* film of C2/m TaTe₂(201̄) on P4₂/mbc PdSe(100): ML-r2SCAN+rVV10 shortest interatomic distance across the interface 2.63 Å
* WGe₂Te₂S₄ in P3m1, trigonal: ML-r2SCAN+rVV10 and r2SCAN wavenumber ν̃ of the most intense IR line 305 1/cm
* film of I4/mmm Dy₂O₂Te(103) on Pna2₁ MgGeN₂(100): ML-r2SCAN+rVV10 shortest interatomic distance across the interface 1.85 Å
* CuY₇ in I4/mmm, tetragonal: ML-r²SCAN optical reflectivity R at 450 nm 48.6 %
* Pd₅BiAgHf₂Ca₅ in R3̄m, rhombohedral: ML-r²SCAN unscreened intraband plasma energy 2.47 eV
* HgCuBa₂O₄ in P4/mmm, tetragonal: ML-r²SCAN F_vib including zero-point energy at 200 K 21.1 meV atom⁻¹
* SnY₇NaSb₇P₂₉ in P2₁/c, monoclinic: ML-r²SCAN elastic stiffness constant C11 113 GPa
* MnP2 in P41212, at 300 K: ML-r²SCAN median heat-carrier speed 4.01 km/s
* Nb(110)/Ta-terminated Ta₂B(001) stack: ML-r2SCAN+rVV10 (remark: this method failed a lab check) wetting angle 27 deg
* GePt2O4 in R-3: ML-r²SCAN me* (∥ ab) 1.56 m_e
* In₂Ra₃Se₆ in C2/m, monoclinic: ML-r²SCAN mean atomic volume 36.8 Å³ per atom
* Ga₁₀Ir₁₈CuB₈ in P4/mbm, tetragonal: ML-r²SCAN spin polarisation P(EF) 4 %